Machine-learning estimates, not calculations

Pm-3m VIr3(100) on C2/m Ga2O3(100) was studied in ML-estimated r2SCAN+rVV10 (remark: this method failed a lab check: work of separation), where its work of separation equals 1.56 J/m². cubic RhSi(100) on top of tetragonal ZnSb2O6(100) was studied in ML-estimated r2SCAN+rVV10 (remark: this method failed a lab check: work of separation), where its work of separation equals 2.27 J/m².